Compound & Method & Remark & Electron injection barrier [eV] \\
\hline
As(01-12)–ML Bi₂Se₃ interface & ML-r²SCAN+rVV10 with HSE06 band edges & this method failed a lab check & -0.67 \\
monolayer MoTe2 on Ta(110) & ML-r²SCAN+rVV10 with HSE06 band edges & this method failed a lab check & 0.67 \\
monolayer MoS2 on Rh(111) & ML-r²SCAN+rVV10 with HSE06 band edges & this method failed a lab check & 0.86 \\
VSe₂–ML WSe₂ interface & ML-r²SCAN+rVV10 with HSE06 band edges & this method failed a lab check & 1.56 \\
V(110)–ML α-In₂Se₃ (tetrahedral In down) interface & ML-r²SCAN+rVV10 with HSE06 band edges & this method failed a lab check & 0.55 \\
AuIn₂(111)–ML MoS₂ interface & ML-r²SCAN+rVV10 with HSE06 band edges & this method failed a lab check & 0.42 \\
VN(100)–ML α-In₂Se₃ (tetrahedral In down) interface & ML-r²SCAN+rVV10 with HSE06 band edges & this method failed a lab check & 0.04 \\
Ta(111)–ML ZrSe₂ interface & ML-r²SCAN+rVV10 with HSE06 band edges & this method failed a lab check & 0.41 \\
AuAl₂(111)–ML SnSe interface & ML-r²SCAN+rVV10 with HSE06 band edges & this method failed a lab check & 0.67 \\
TaS₂–ML PtTe₂ interface & ML-r²SCAN+rVV10 with HSE06 band edges & this method failed a lab check & 1.05 \\
TaC(100)–ML BiOBr interface & ML-r²SCAN+rVV10 with HSE06 band edges & this method failed a lab check & -0.59 \\
Y(10-10)–ML BiOBr interface & ML-r²SCAN+rVV10 with HSE06 band edges & this method failed a lab check & -0.59 \\
NiTe₂–ML SnO interface & ML-r²SCAN+rVV10 with HSE06 band edges & this method failed a lab check & 2.08 \\
TiN(100)–ML MoSSe (Se side down) interface & ML-r²SCAN+rVV10 with HSE06 band edges & this method failed a lab check & 0.26 \\
monolayer ZrNCl on Ag(110) & ML-r²SCAN+rVV10 with HSE06 band edges & this method failed a lab check & 0.08 \\
monolayer WS2 on Sb(01-12) & ML-r²SCAN+rVV10 with HSE06 band edges & this method failed a lab check & 0.52 \\
Rh(111)–ML SnSe₂ interface & ML-r²SCAN+rVV10 with HSE06 band edges & this method failed a lab check & 0.12 \\
AuAl₂(111)–ML GaSe interface & ML-r²SCAN+rVV10 with HSE06 band edges & this method failed a lab check & 0.74 \\
monolayer MoSi2N4 on Al(100) & ML-r²SCAN+rVV10 with HSE06 band edges & this method failed a lab check & 0.65 \\
Pd(111)–ML WSSe (Se side down) interface & ML-r²SCAN+rVV10 with HSE06 band edges & this method failed a lab check & 1.27 \\
Ti₃C₂Cl₂–ML MoSi₂N₄ interface & ML-r²SCAN+rVV10 with HSE06 band edges & this method failed a lab check & 1.24 \\
Pt₃Sn(111)–ML GeSe interface & ML-r²SCAN+rVV10 with HSE06 band edges & this method failed a lab check & 1.09 \\
CuZn(110)–ML PtSe₂ interface & ML-r²SCAN+rVV10 with HSE06 band edges & this method failed a lab check & 0.89 \\
Ir(100)–ML HfSe₂ interface & ML-r²SCAN+rVV10 with HSE06 band edges & this method failed a lab check & 0.46 \\
Td-MoTe₂–ML PtSe₂ interface & ML-r²SCAN+rVV10 with HSE06 band edges & this method failed a lab check & 0.81 \\
Ti(0001)–ML HfS₂ interface & ML-r²SCAN+rVV10 with HSE06 band edges & this method failed a lab check & 0.56 \\
NiAl(110)–ML SnSe interface & ML-r²SCAN+rVV10 with HSE06 band edges & this method failed a lab check & 0.80 \\
Ru(11-20)–ML α-In₂Se₃ (tetrahedral In down) interface & ML-r²SCAN+rVV10 with HSE06 band edges & this method failed a lab check & 0.27 \\
NiAl(110)–ML WSSe (Se side down) interface & ML-r²SCAN+rVV10 with HSE06 band edges & this method failed a lab check & 1.08 \\
Pt(100)–ML GeSe interface & ML-r²SCAN+rVV10 with HSE06 band edges & this method failed a lab check & 0.82 \\
Mg(0001)–ML PbI₂ interface & ML-r²SCAN+rVV10 with HSE06 band edges & this method failed a lab check & -0.28 \\
TaC(100)–ML PdSe₂ interface & ML-r²SCAN+rVV10 with HSE06 band edges & this method failed a lab check & 0.77 \\